Calculated results with some random noise added

According to approximate HSE06, one B atom in place of a host C atom in the first coordination shell of substitutional N on the C site in 3C-SiC in F-43m has a complex binding energy with E_F at the valence band's top of -0.12 eV. According to approximate HSE06, a single C atom replacing Al next to F on the O sublattice in alpha-Al2O3 (remark: C_Al–F_O can rearrange into a lower defect) has a Fermi-level-dependent binding energy at mid-gap of 0.21 eV. According to approximate HSE06, F on O's site next to Zr on Hf's site in monoclinic HfO2 has a binding energy (positive if they attract) (F_O(0) + Zr_Hf(-1) → F_O–Zr_Hf(-1)) of 0.35 eV. According to approximate HSE06, a V_Zr vacancy next to a H_i interstitial in monoclinic ZrO2 (remark: the host may rearrange around v_Zr–H_i(+1); the host may rearrange around v_Zr(0); v_Zr can rearrange into a lower defect) has a complex binding energy for total charge +1 of 1.64 eV.